Estimates, from a fitted model

For each compound: ML-estimated lattice constant [nm]; ML-estimated Debye temperature [kelvins]; ML-estimated volume per atom [Å^3]; ML-estimated bulk modulus [GPa]
V0.1785Sb0.0315Ge0.74O2 (P42/mnm) 0.4475 670 9.93 190
Tm4IrP (F-43m) 1.052 220 22.9 90
Rb2Ge3SnSe9 (P6_3/m) 0.954 170 29.6 21
SrMg2BO3F3 (P6_3) 0.780 510 11.72 90
Ce0.94Zr0.06O2 (Fm-3m) 0.5651 450 13.35 210
BaEu6Ge3La6H2O26 (P6mm) 0.944 360 14.37 120
La6Cu4SO12 (I-43m) 0.947 350 15.21 110
Ho2H6Pt (Fm-3m) 0.6175 310 10.17 90
EuCoSi (P4/nmm) 0.4092 250 19.54 57
YAu4Cu (P6/mmm) 0.6126 200 18.04 130
KAlSe2 (I-42d) 0.809 190 28.0 25
BaAuGe (P2_13) 0.5823 190 27.6 62
GdTeIrO (P4/nmm) 0.3947 200 19.27 90
CuBH4BrO4 (P4/n) 0.699 350 10.38 34
Ba1.7Sr0.3Ca0.9Cu2.14O8Tl1.96 (I4/mmm) 0.3807 330 14.35 110
Tb2CoS4 (Fd-3m) 0.982 300 20.9 80
ScGaFe (P6_3/mmc) 0.5385 380 16.11 110
Eu2MgO4 (I4/mmm) 0.4465 420 13.09 140
Ba0.12Eu0.88O (Fm-3m) 0.5923 330 17.55 100
CdGd4Ru (F-43m) 1.247 180 27.0 60
Ag0.5Sb0.5 (Fm-3m) 0.4791 150 22.9 60
GdSc2Si2 (I4/mmm) 0.5287 390 21.1 80
Zr5Si4 (P6_3/mcm) 0.768 460 18.09 140
DyAuSi (F-43m) 0.4477 300 19.79 110